A fitted model's guesses (not first-principles results).

Within ML-r2SCAN with hybrid band edges, the MgSiO3–InAs interface (remark: a learned potential made the glass; this method failed a lab check) is found to have a conduction band offset (CBO, the insulator relative to the semiconductor) of 4.20 eV. the Nb0.7Ga0.3Se2.2–InGaAs2 interface was studied in ML-r2SCAN with hybrid band edges (remark: a learned potential made the glass; this method failed a lab check), where its conduction band offset (CBO, the insulator relative to the semiconductor) equals 1.57 eV. Within ML-r2SCAN with hybrid band edges, the B0.8Mg0.2O1.4–single-layer WSe2 interface (remark: a learned potential made the glass; this method failed a lab check) is found to have a conduction band offset (CBO, the insulator relative to the semiconductor) of 2.56 eV. the Ga0.8B0.2O1.5–GaN interface was studied in ML-r2SCAN with hybrid band edges (remark: a learned potential made the glass; this method failed a lab check), where its conduction band offset (CBO, the insulator relative to the semiconductor) equals 0.95 eV. amorphous La2Si2O7 on 4H-SiC was studied in ML-r2SCAN with hybrid band edges (remark: a learned potential made the glass; this method failed a lab check), where its conduction band offset (CBO, the insulator relative to the semiconductor) equals 1.80 eV. amorphous Al0.7Ta0.3O1.54N0.17 on In2AsP was studied in ML-r2SCAN with hybrid band edges (remark: a learned potential made the glass; this method failed a lab check), where its conduction band offset (CBO, the insulator relative to the semiconductor) equals 2.75 eV. Within ML-r2SCAN with hybrid band edges, amorphous P0.9Be0.1O1.45 on GaN (remark: a learned potential made the glass; this method failed a lab check) is found to have a conduction band offset (CBO, the insulator relative to the semiconductor) of 4.71 eV. the Ga0.5Si0.5O1.5N0.17–GaN interface was studied in ML-r2SCAN with hybrid band edges (remark: a learned potential made the glass; this method failed a lab check), where its conduction band offset (CBO, the insulator relative to the semiconductor) equals 1.95 eV.